Machine-learning estimates, not calculations

Compound; Symmetry; Case; Theory; Remark; Result
4H-SiC; P63mc; Ni_i-O_i complex; surrogate HSE06; shallow levels aren't counted; E(+2/+1) − E_VBM 0.12 eV
wurtzite GaN; -; vacancy on the Ga sublattice and an extra Cu atom between lattice sites on neighbouring sites; ML-predicted HSE06; shallow levels aren't counted; thermodynamic charge transition level (+1/0) from the valence band 0.55 eV